La2NiTe in R3m was studied in ML-r2SCAN+rVV10, where its energy of formation equals -0.97 eV/atom.
Within ML-DFT-r2SCAN, BaSr2UO6 in Pc is found to have an energy of formation of -3.31 eV/atom.
InNbTeO7 in Pca21 was studied in ML-r2SCAN+rVV10, where its energy of formation equals -1.94 eV/atom.
Within ML-DFT-HSE06, FeAl3S4 in P3m1 is found to have an energy of formation of -0.97 eV/atom.
Al2InSi4As3 in C2 was studied in ML-r2SCAN+rVV10, where its energy of formation equals -0.21 eV/atom.
Hf10Sb6Te2S5 in P3m1 was studied in ML-DFT-PBEsol, where its energy of formation equals -0.97 eV/atom.
indium(I) sulfide (In2S) in P-1 was studied in ML-r2SCAN+rVV10, where its energy of formation equals -0.44 eV/atom.
La6Pt13Y4 in Im-3m was studied in ML-DFT-r2SCAN, where its energy of formation equals -1.24 eV/atom.